Surrogate-model predictions

A nearest-neighbor pair of Lu substituting for Hf and an As_O substitution in monoclinic HfO2 was studied in ML-HSE06, where its neutral-state association energy equals 2.41 eV. Within surrogate HSE06, one Cl atom in place of a host Si atom immediately neighbouring Ti at a site normally held by Si in 4H-SiC (remark: shallow levels aren't counted) is found to have a +1/0 level, VBM-referenced of 2.03 eV.